Rough figures, taken from calculations and perturbed at random

1. ferroelectric orthorhombic HfO2, La_Hf–Al_Hf center: approximate HSE06 (remark: the host may rearrange around Al_Hf–La_Hf(0)) E(0/-2) - E_VBM 1.87 eV
2. Si, Ni_i–As_Si center: approximate HSE06 (remark: As_Si–Ni_i(0) is lower with its parts further apart) E_b (neutral pair from neutral constituents, energy cost of separating the pair) -0.22 eV
3. α-quartz SiO2 (P3221), N_O–Mg_Si center: approximate HSE06 (remark: Mg_Si–N_O(-3) may not be converged; Mg_Si–N_O can rearrange into a lower defect) E_b (Fermi level at the conduction band minimum, energy cost of separating the pair) -1.94 eV
4. 4H-SiC, O_i–Be_Si center: approximate HSE06 (remark: Be_Si–O_i can rearrange into a lower defect) E_CBM - E(0/-1) 2.36 eV
5. sapphire (Al2O3), Ti_Al–Ca_Al center: approximate HSE06 E_b (Ca_Al′ + Ti_Al^• → (Ca_Al-Ti_Al)^×, energy cost of separating the pair) 0.86 eV
6. ZnO, In_Zn–Cl_O center: approximate HSE06 E_b (Fermi level at the conduction band minimum, energy cost of separating the pair) -0.45 eV
7. rutile GeO2, interstitial Ga (Ga_i) diffusion, +3 charge state: approximate HSE06 E_m along [0 0 1] 0.65 eV
8. wurtzite GaN (P63mc), Mg on Ga's site next to interstitial H: approximate HSE06 E_b (Mg_Ga′ + H_i^• → (Mg_Ga-H_i)^×, energy cost of separating the pair) 1.08 eV
9. 2H-WSe2 (P63/mmc), Cl on Se's site next to O on Se's site: approximate HSE06 E_b (Cl_Se^× + O_Se^× → (Cl_Se-O_Se)^×, energy cost of separating the pair) 0.34 eV
10. AlN, O_N–C_N center: approximate HSE06 E_b (Fermi level in the middle of the gap, energy cost of separating the pair) 0.81 eV
11. monoclinic Ga2O3, C_O–C_O center: approximate HSE06 (remark: C_O–C_O(+4) may not be converged; the host may rearrange around C_O–C_O(+4)) E_b (C_O^× + C_O^•••• → (C_O-C_O)^••••, energy cost of separating the pair) 2.11 eV
12. h-BN (P63/mmc), N on B's site next to a vacancy of B: approximate HSE06 (remark: N_B–v_B(+2) may not be converged; N_B(+2) may not be converged; v_B can rearrange into a lower defect) E_b (N_B^•• + Va_B^× → (N_B-Va_B)^••, energy cost of separating the pair) 3.47 eV